Compound & Symmetry & Case & Functional & Energy to exchange two nearby atoms [eV] \\
\hline
Al6Ge5 & Immm & paired Al-on-Ge and Ge-on-Al antisites, charge: 0 & ML-r2SCAN meta-GGA & 0.80 \\
Ag4MgSn & Cmmm & paired Sn-on-Mg and Mg-on-Sn antisites, charge: 0 & ML-r2SCAN meta-GGA & 0.37 \\
CoS3U & Pnma & paired Co-on-U and U-on-Co antisites, charge: 0 & ML-r2SCAN meta-GGA & 2.59 \\
MnTe6VW & P3m1 & paired Mn-on-W and W-on-Mn antisites, charge: 0 & ML-r2SCAN meta-GGA & 0.80 \\
La4SiSe2S10 & Pnma & La and Se on each other's sites, charge: 0 & ML-r2SCAN meta-GGA & 3.09 \\
Yb2ZrTe5 & I-43m & Zr and Yb on each other's sites, charge: 0 & ML-r2SCAN meta-GGA & 0.87 \\
LuPd7 & Fd-3m & paired Lu-on-Pd and Pd-on-Lu antisites, charge: 0 & ML-r2SCAN meta-GGA & 1.44 \\
Na2PbS4U & P2/m & paired U-on-Pb and Pb-on-U antisites, charge: 0 & ML-r2SCAN meta-GGA & 0.44 \\
BO4V & P-1 & paired B-on-V and V-on-B antisites, charge: 0 & ML-r2SCAN meta-GGA & 1.80 \\
AsHfTe & Immm & paired As-on-Te and Te-on-As antisites, charge: 0 & ML-r2SCAN meta-GGA & 1.08 \\
Mn2VGa & Fm-3m & Ga and V on each other's sites, charge: 0 & ML-r2SCAN meta-GGA & 0.22 \\
O3ZnZr & R-3c & paired Zn-on-O and O-on-Zn antisites, charge: 0 & ML-r2SCAN meta-GGA & 7.14 \\